Surrogate-model predictions

* TaN (P-6m2), Mn on the N site paired with a N vacancy, WC-type: ML-r2SCAN kinetic barrier to long-range diffusion 4.74 eV